Values estimated by a neural network for real and hypothetical materials (not calculations):

## RuO2(110)–monolayer WSi2N4 interface
ML-r2SCAN+rVV10 results
unrelaxed W_sep: 0.41 J m⁻²

## ZrTe2–monolayer GeSe interface
ML-r2SCAN+rVV10 results
unrelaxed W_sep: 0.31 J m⁻²